Estimated by a model fitted to DFT

We ran estimated r2SCAN+rVV10 on the cubic NdSe(100)/hexagonal SrP(101̄0) interface (remark: this method failed a lab check: work of separation) and found that its work of separation is 1.11 J/m².